Surrogate-model predictions

formula	functional	remark	work of separation [J/m²]
I41/amd Sn(110) on R-3m CdCN2(01-12)	ML-estimated r²SCAN+rVV10	this method failed a lab check: work of separation	0.47
Bi (0001) in contact with Nb₂O₅ (110) (B-type pentoxide structure)	ML-estimated r²SCAN+rVV10	this method failed a lab check: a work of adhesion's change between two substrates	0.4
orthorhombic IrGe (001) grown on oP₁₀-CrB₄ (100)	ML-estimated r²SCAN+rVV10	-	3.89
hexagonal AlB₂ (0001) grown on TiO₂ (101) [I4₁/amd]	ML-estimated r²SCAN+rVV10	this method failed a lab check: work of separation	1.06